Surrogate-model predictions

| crystal | space group | system | theory | result |
|---|---|---|---|---|
| SiC | P63mc | O_Si–V_Si complex, q = +2, 4H | ML-HSE06 | migration energy 7.72 eV |
| ZrO2 | P42/nmc | diffusing Al interstitials with charge +3, tetragonal | surrogate r2SCAN | rate-limiting migration barrier 1.92 eV |
| BeO | P63mc | interstitial P diffusion, wurtzite, charge +1 | surrogate r2SCAN | migration barrier 1.49 eV |
| rutile SnO2 | - | interstitial As atoms carrying total charge +1 | ML-HSE06 | migration enthalpy 0.73 eV |
| AlN | - | As_Al–V_Al pair in the -1 charge state, wurtzite | estimated r2SCAN | kinetic barrier to long-range diffusion 2.91 eV |
| fluorite-type CaF₂ | - | interstitial vanadium diffusion, q=+3 | estimated r2SCAN | migration barrier 2.05 eV |